Estimates for ideal, clean interfaces

| compound | method | remark | work of interfacial separation [J/m^2] |
|---|---|---|---|
| rhombohedral SrSn$_{2}$As$_{2}$(0001)/C49 HfGe$_{2}$(021) interface | surrogate r2SCAN+rVV10 | - | 0.77 |
| hexagonal CuS(0001)/monoclinic Y$_{2}$Si$_{2}$O$_{7}$(110) interface | surrogate r2SCAN+rVV10 | this method failed a lab check: work of separation | 0.68 |
| orthorhombic Ba$_{2}$PdF$_{6}$(100)/cubic PbTiO$_{3}$(100) interface | surrogate r2SCAN+rVV10 | - | 1.46 |
| P42/mnm RuO2(110) on C2/c Lu2SiO5(10-1) | surrogate r2SCAN+rVV10 | this method failed a lab check: work of separation | 1.32 |
| monoclinic Nb$_{2}$Se(001)/orthorhombic Y$_{4}$C$_{5}$(110) interface | surrogate r2SCAN+rVV10 | - | 1.53 |
| cubic VFeSb(100)/cubic NaCl(100) interface | surrogate r2SCAN+rVV10 | - | 0.66 |
| F-43m AlAs(111)A on Fm-3m Na2O(111) | surrogate r2SCAN+rVV10 | - | 1.55 |
| cubic RbMnF$_{3}$(100)/tetragonal Cu$_{2}$CdGeSe$_{4}$(001) interface | surrogate r2SCAN+rVV10 | - | 0.53 |
| fcc Cu(100)/orthorhombic Cu$_{2}$SnTe$_{3}$(101) interface | surrogate r2SCAN+rVV10 | - | 1.65 |
| cubic perovskite RbGeI$_{3}$(100)/cubic BaZrO$_{3}$(100) interface | surrogate r2SCAN+rVV10 | - | 0.62 |
| hexagonal Ru(0001)/rhombohedral ZnGeO$_{3}$(0001) interface | surrogate r2SCAN+rVV10 | this method failed a lab check: work of separation | 1.22 |
| orthorhombic Sr$_{2}$Ge(001)/B3 BeTe(100) interface | surrogate r2SCAN+rVV10 | - | 1.26 |
| tetragonal AgAlS$_{2}$(101)/ReO3-type ScF$_{3}$(100) interface | surrogate r2SCAN+rVV10 | - | 1.06 |
| fcc Cu(100)/orthorhombic perovskite SrNbO$_{3}$(101) interface | surrogate r2SCAN+rVV10 | - | 1.73 |
| cubic LiBr(100)/pyrochlore La$_{2}$Sn$_{2}$O$_{7}$(100) interface | surrogate r2SCAN+rVV10 | - | 0.61 |
| tetragonal CoPt(100)/tetragonal Nb$_{3}$B$_{2}$(110) interface | surrogate r2SCAN+rVV10 | - | 5.01 |
| L12 TmIn$_{3}$(110)/rhombohedral RbLaO$_{2}$(0001) interface | surrogate r2SCAN+rVV10 | this method failed a lab check: work of separation | 0.4 |
| orthorhombic BaPd(010)/orthorhombic CsS(011) interface | surrogate r2SCAN+rVV10 | this method failed a lab check: work of separation | 0.4 |
| hexagonal close-packed Os(10$\bar{1}$1)/M-GdNbO$_{4}$(010) interface | surrogate r2SCAN+rVV10 | this method failed a lab check: work of separation | 1.48 |
| Fm-3m Pd(111) on Cmcm ZrSi2(021) | surrogate r2SCAN+rVV10 | - | 4.29 |
| monoclinic Co$_{2}$Al$_{9}$(101)/cubic LaMg$_{2}$(111) interface | surrogate r2SCAN+rVV10 | - | 2.74 |
| tetragonal Nb$_{3}$B$_{2}$(100)/B32 LiGa(110) interface | surrogate r2SCAN+rVV10 | - | 2.57 |
| rhombohedral BiI$_{3}$(0001)/zircon-type CaCrO$_{4}$(100) interface | surrogate r2SCAN+rVV10 | - | 0.25 |
| Pm-3n Nb3Ge(110) on Pm-3m HoHg(100) | surrogate r2SCAN+rVV10 | - | 3.32 |